amorphous Ga7Te5Se79S9 | ML-r2SCAN+D3 (remark: a learned potential made the glass) | ΔE_form: -0.02 eV atom⁻¹
Zr2N2Te in Pnma | ML-r2SCAN+rVV10 | average electron effective mass: 0.67 mₑ